None of the values below was calculated or measured; each is a machine-learned estimate of what the named method would yield. Some random noise has been added.

Evaluating the binding energy (positive if they attract) (between neutral defects) for the niobium–bismuth complex (Nbᵢ–Bi(Si)) in zinc-blende SiGe (F-43m, No. 216, compositionally ordered alloy) with ML-predicted HSE06 gives -0.2 eV.
ML-predicted HSE06 puts the binding energy (neutral defects, > 0 is attractive) for Cl on Se's site next to Te on Se's site in 2H-WSe2 (P63/mmc) at 0.5 eV.
The short answer is that the ML-predicted HSE06 Eb (neutral pair from neutral constituents, positive if bound) for a pair made of a Ba substitutional on Ga and a Pt substitutional on Ga (BaGa–PtGa) in zinc blende GaP is about 0.7 eV.
The ML-predicted HSE06 value of the interstitial-to-cluster binding energy for a dopant-vacancy complex of composition S2V in Si with one silver atom in an interstitial position attached (remark: all defects neutral) is about 3.7 eV.
For the (Sb<sub>Ge</sub> + Y<sub>Si</sub>) complex in zinc-blende SiGe (F-43m, No. 216, atomically ordered alloy), the association energy (positive means attraction) for neutral pair from neutral constituents at the ML-predicted HSE06 level of theory is about 2.1 eV.
Turning to Sn(100) on NbO(110) with titanium impurities at 1.2e15 cm⁻² where the two meet (remark: not checked against measurements), the ML-predicted r²SCAN relaxed film-substrate work of separation amounts to about 2.33 J/m².
